Estimates, from a fitted model

# ML-estimated formation enthalpy [eV/at.]; ML-estimated bulk modulus [GPa]; ML-estimated temperature of fusion [K]; ML-estimated highest phonon frequency [cm-1]; ML-estimated shear modulus [gigapascals]
Nb-Fe-V compound NbFe<sub>10</sub>V<sub>2</sub>: -0.08 179 1590 320 89
Sr(HO)<sub>2</sub>: -2.01 31.8 1016 3900 19.6
Zr-Pt compound ZrPt<sub>2</sub>: -1.02 199 2203 190 65
Nb-Al-Cu compound NbAl<sub>1.2</sub>Cu<sub>0.8</sub>: -0.40 159 1628 420 88
CuGeSe<sub>3</sub>: -0.32 33.2 885 290 16.1
gallium fluoride GaF<sub>5</sub>: -1.93 18.9 386 730 17.3
nickel sulfide Ni<sub>4</sub>S: -0.18 166 1282 350 61
Cr-Ag compound Cr<sub>2</sub>Ag: 0.19 126 1501 280 59
beryllium antimonide BeSb: -0.03 71 1165 450 53
cadmium zinc telluride Cd<sub>0.1</sub>Zn<sub>0.9</sub>Te<sub>1.33</sub>: -0.46 37.9 1123 200 18.7
Fe-Ni-Ti compound FeNi<sub>2</sub>Ti: -0.31 165 1562 280 72
potassium tantalum niobium oxide KTa<sub>0.22</sub>Nb<sub>0.78</sub>O<sub>3</sub>: -2.81 126 1607 780 62
TlAg2Se2: -0.18 38.1 823 180 12.1
As<sub>13</sub>Si<sub>4</sub>: -0.07 42.9 882 400 26.1
potassium copper iodide KCuI<sub>3</sub> (#5): -0.82 13.5 633 170 5.6
Au5Sb3 (Pnma): -0.03 90 826 160 20.8
magnesium oxide MgO<sub>6</sub>: -0.70 23.6 541 1300 20.1
Cl2O5: -0.03 10.7 240 1200 7.2
cesium oxide Cs<sub>9</sub>O<sub>2</sub>: -0.62 4.05 474 220 1.58
Sc<sub>2</sub>GeS: -1.55 87 2110 310 54
Li-Sn compound Li<sub>5</sub>Sn<sub>4</sub>: -0.35 33.7 807 330 18.5
SiB<sub>2</sub>O<sub>5</sub>: -2.87 85 1151 1400 68
Sb<sub>3</sub>Se<sub>4</sub>: -0.25 29.8 851 220 14.6
In-Cu compound In<sub>2</sub>Cu<sub>11</sub>: -0.02 122 1198 250 43.2
gadolinium antimonide GdSb<sub>3</sub>: -0.66 54 1304 160 26.4
Mg(GaH4)2: 0.00 11.8 329 2100 7.6
CuIS: -0.17 27.9 729 380 12.7
LaSe5: -0.98 27.4 928 250 15.3
PbS<sub>2</sub> (lead disulfide) (#140): -0.37 56 1030 470 25.0
Au<sub>2</sub>Te<sub>4</sub>O<sub>11</sub>: -0.89 65 962 810 35.4
RbGaBr4: -1.45 10.9 583 270 5.4
lutetium fluoride Lu<sub>2</sub>F<sub>3</sub>: -3.29 71 1541 430 36.6